Estimated by a model fitted to DFT

- wurtzite GaN, Ga_N-Ni_i pair: ML-estimated HSE06 (remark: shallow levels aren't counted) 0/-1 ionization level above the VBM 2.63 eV
- hexagonal BN, nearest-neighbour pair of substitutional Ti on the B site and one Na atom in an interstitial position: ML-predicted HSE06 (remark: shallow levels aren't counted) (+1/0) level measured from the valence band maximum 3.25 eV